Surrogate-model predictions

| crystal | theory | remark | work of separation W_sep [J m-2] |
|---|---|---|---|
| Rh(111) on YB2(10−11) (aluminium diboride structure) | ML-estimated r2SCAN+rVV10 | this method has passed no lab check, and failed one on pairs that react | 4.25 |